Estimates, from a fitted model

Columns: ML-estimated highest phonon frequency [cm⁻¹]; ML-estimated incompressibility [GPa]
Ba-V-Ag compound Ba2VAg4: 201 38.8
FeSe0.96O0.04: 313 31.3
La2Y2Te3Mo3O19: 897 73
Sn3Cr4Mg3Y6O24: 727 178
sodium niobium selenide Na3NbSe4: 299 22.0
TmSc(FeO3)2: 680 180
H5Nb: 2104 41.7
CeMn4Sb12: 207 63